Estimated by a model fitted to DFT

estimated r²SCAN+rVV10 predicts that a film of cubic TaN (100) on rock-salt LiF (100) (remark: this method failed a lab check: work of separation) has a W_sep of 0.6 J m⁻².

estimated r²SCAN+rVV10 predicts that a film of hexagonal NbSi2 (10-11) on cubic Nb3Al2C (100) has a W_sep of 3.7 J m⁻².

estimated r²SCAN+rVV10 predicts that a film of cubic TiN (100) on tetragonal W2B (101) has a W_sep of 2.6 J m⁻².

estimated r²SCAN+rVV10 gives Fd-3m ZrMo2(111) on P63/mmc Ho(0001) a W_sep of 3.7 J m⁻².

estimated r²SCAN+rVV10 gives Y (0001)/TiB (101) (remark: this method has passed no lab check, and failed one on pairs that react) a W_sep of 3.3 J m⁻².

estimated r²SCAN+rVV10 predicts that CuAu (101)/LaPO4 (010) (remark: this method failed a lab check: a work of adhesion's change between two substrates) has a W_sep of 0.5 J m⁻².

estimated r²SCAN+rVV10 predicts that a film of orthorhombic CaTi2O4 (001) on fcc Co (110) has a W_sep of 2.4 J m⁻².

estimated r²SCAN+rVV10 predicts that a film of trigonal Ag2F (01-11) on cubic SrSe (100) (remark: this method failed a lab check: work of separation) has a W_sep of 1 J m⁻².

estimated r²SCAN+rVV10 gives a film of rhombohedral Ni3Se2 (01-12) on hcp Lu (0001) a W_sep of 2.9 J m⁻².

estimated r²SCAN+rVV10 predicts that a film of cubic HfN (100) on tetragonal CaHI (001) (remark: this method failed a lab check: work of separation) has a W_sep of 0.5 J m⁻².

estimated r²SCAN+rVV10 gives a film of hexagonal NiSb (10-10) on hexagonal WC (11-20) a W_sep of 2.8 J m⁻².

estimated r²SCAN+rVV10 gives a film of orthorhombic SrH2 (011) on orthorhombic CaCl2 (010) a W_sep of 0.7 J m⁻².

estimated r²SCAN+rVV10 predicts that Fm-3m Au(100) on I4/m Ti5Te4(110) has a W_sep of 1.4 J m⁻².

estimated r²SCAN+rVV10 predicts that a film of tetragonal Ti2N (110) on cubic PtSn2 (111) has a W_sep of 2.8 J m⁻².

estimated r²SCAN+rVV10 gives a film of TiSi2 (010) [Cmcm] on β-CdUO4 (010) (remark: this method failed a lab check: work of separation) a W_sep of 2.1 J m⁻².

estimated r²SCAN+rVV10 predicts that I41md NbP(101) on I4/m Ti4O5(100) has a W_sep of 2.6 J m⁻².

estimated r²SCAN+rVV10 predicts that Cmcm VB(001) on Pnma YCuS2(001) (remark: this method failed a lab check: work of separation) has a W_sep of 1.2 J m⁻².

estimated r²SCAN+rVV10 gives P63/mmc Re(10-10) on Pnma GeSe(100) (remark: this method failed a lab check: work of separation) a W_sep of 2.5 J m⁻².

estimated r²SCAN+rVV10 gives a film of hexagonal PtSb (10-11) on SiC (100) [F-43m] (remark: this method failed a lab check: work of separation) a W_sep of 3.9 J m⁻².

estimated r²SCAN+rVV10 gives a film of rhombohedral TlSbTe2 (0001) on rhombohedral InSe (0001) a W_sep of 0.2 J m⁻².

estimated r²SCAN+rVV10 predicts that a film of orthorhombic LaRh (001) on tetragonal W2B (001) has a W_sep of 3.3 J m⁻².

estimated r²SCAN+rVV10 gives a film of rhombohedral PdCoO2 (0001) on cubic HfRu (111) a W_sep of 4.9 J m⁻².

estimated r²SCAN+rVV10 gives a film of cubic SnF3 (100) on orthorhombic Ag2GeS3 (010) a W_sep of 0.4 J m⁻².

estimated r²SCAN+rVV10 gives a film of L21 Co2FeAl (110) on tetragonal CuInS2 (101) (remark: this method failed a lab check: work of separation) a W_sep of 1.8 J m⁻².

estimated r²SCAN+rVV10 predicts that a film of TiSi2-type RuAl2 (111) on monoclinic In2Ge2O7 (010) has a W_sep of 2.8 J m⁻².

estimated r²SCAN+rVV10 gives Pm-3m BaSnO3(100) on F-43m CuI(110) a W_sep of 0.7 J m⁻².

estimated r²SCAN+rVV10 predicts that a film of monoclinic CuAl (10-1) on cubic ZrIr3 (100) has a W_sep of 5.4 J m⁻².

estimated r²SCAN+rVV10 gives Rh (001)/LaAlO3 (11−20) (remark: this method failed a lab check: a work of adhesion's change between two substrates) a W_sep of 1.7 J m⁻².

estimated r²SCAN+rVV10 predicts that a film of cubic Na2S (111) on antifluorite Be2C (111) has a W_sep of 0.3 J m⁻².

estimated r²SCAN+rVV10 gives a film of C15 YRh2 (111) on rhombohedral LaAlO3 (10-11) (remark: this method failed a lab check: work of separation) a W_sep of 2.2 J m⁻².

estimated r²SCAN+rVV10 predicts that P63/m Nb3Te4(10-10) on I41/a CaMoO4(001) (remark: this method failed a lab check: work of separation) has a W_sep of 1 J m⁻².

estimated r²SCAN+rVV10 gives a film of rhombohedral Bi (01-12) on tetragonal LuPO4 (110) (remark: this method failed a lab check: work of separation) a W_sep of 0.3 J m⁻².